Estimates for ideal, clean interfaces

ML-estimated r²SCAN+rVV10 predicts that the R$\bar{3}$m barium hexafluorotitanate (01$\bar{1}$2)/Fm$\bar{3}$m rubidium iodide (100) interface has a work per unit area to separate the interface into two free surfaces of 0.3 J m⁻².